Estimated by a model fitted to DFT

## Fm-3m LaS(100) on Pnnm OsAs2(101)
estimated r2SCAN+rVV10 results
remark: this method failed a lab check: work of separation
work of separation: 1.86 J/m²

## P63mc CdSe(0001)B on Pnma MgB4(100)
estimated r2SCAN+rVV10 results
work of separation: 1.04 J/m²

## Ag(001) on Sc-ended ScB2(0001) (aluminium diboride structure)
estimated r2SCAN+rVV10 results
remark: this method has passed no lab check, and failed one on pairs that react
work of separation: 2.84 J/m²

## Fm-3m Ag(100) on P4/mmm NbIr(101)
estimated r2SCAN+rVV10 results
work of separation: 2.73 J/m²

## CdZnTe2(112) [zincblende (110)]/CoSb3(110)
estimated r2SCAN+rVV10 results
work of separation: 0.83 J/m²

## WB2(10-12)/Au(100)
estimated r2SCAN+rVV10 results
work of separation: 3.09 J/m²

## TaSe3(001)/NbTe4(100)
estimated r2SCAN+rVV10 results
work of separation: 0.33 J/m²

## TiAl(101)/LaRh(001)
estimated r2SCAN+rVV10 results
work of separation: 2.61 J/m²

## V2C(111) covered by Sb(0001)
estimated r2SCAN+rVV10 results
remark: this method has passed no lab check, and failed one on pairs that react
work of separation: 1.9 J/m²

## TaB2(10-11)/TiAl3(101)
estimated r2SCAN+rVV10 results
work of separation: 2.94 J/m²

## Sr-terminated SrSnO3(010) covered by Zr(0001)
estimated r2SCAN+rVV10 results
remark: this method failed a lab check: a work of adhesion's change between two substrates
work of separation: 1.89 J/m²

## Pt(100)/InGaN2(010) [wurtzite (10-10)]
estimated r2SCAN+rVV10 results
remark: this method failed a lab check: work of separation
work of separation: 3.15 J/m²

## YCo5(11-21)/MoSi2(101)
estimated r2SCAN+rVV10 results
work of separation: 4.03 J/m²

## CuAu(001)/Ti5Si3(10-10)
estimated r2SCAN+rVV10 results
work of separation: 4.06 J/m²

## VNi3(112)/ThRh3(111)
estimated r2SCAN+rVV10 results
work of separation: 4.28 J/m²

## KBr(100)/RbH(100)
estimated r2SCAN+rVV10 results
work of separation: 0.18 J/m²

## Rb2HgO2(001)/Cu2CdSnS4(001)
estimated r2SCAN+rVV10 results
work of separation: 0.32 J/m²

## P63/mcm Zr5Ge3(10-10) on P41212 MgAs4(100)
estimated r2SCAN+rVV10 results
remark: this method failed a lab check: work of separation
work of separation: 2.68 J/m²

## CaTe(100)/rhombohedral MoS2(0001)
estimated r2SCAN+rVV10 results
work of separation: 0.3 J/m²

## R-3m Sb(0001) on F-43m InP(111)B
estimated r2SCAN+rVV10 results
remark: this method failed a lab check: work of separation
work of separation: 0.43 J/m²

## CoSi(110) covered by CuPd(110)
estimated r2SCAN+rVV10 results
remark: this method has passed no lab check, and failed one on pairs that react
work of separation: 3.57 J/m²

## ThSe2(001)/Rb2Se3(110)
estimated r2SCAN+rVV10 results
work of separation: 0.81 J/m²

## Pnnm CuSe2(010) on P4/mmm PdHg(101)
estimated r2SCAN+rVV10 results
work of separation: 1.15 J/m²

## KErS2(10-14)/triclinic HfZrO4(001) [baddeleyite (001)]
estimated r2SCAN+rVV10 results
work of separation: 0.93 J/m²

## K(110)/Th(111)
estimated r2SCAN+rVV10 results
work of separation: 0.57 J/m²

## Bi(01-12)/RuB2(110)
estimated r2SCAN+rVV10 results
work of separation: 1.69 J/m²

## MoSi2(110)/La2O2S(0001)
estimated r2SCAN+rVV10 results
remark: this method failed a lab check: work of separation
work of separation: 1.18 J/m²

## Bi(0001)/MnIr(112)
estimated r2SCAN+rVV10 results
work of separation: 1.96 J/m²

## RbTmS2(10-14)/RbYS2(10-14)
estimated r2SCAN+rVV10 results
work of separation: 1.05 J/m²

## NaInSe2(10-14)/tetragonal ZrO2(001)
estimated r2SCAN+rVV10 results
work of separation: 0.5 J/m²

## ThGe(100)/W5Si3(100)
estimated r2SCAN+rVV10 results
work of separation: 2.21 J/m²

## Ta(110)/LaMg(110)
estimated r2SCAN+rVV10 results
work of separation: 2.61 J/m²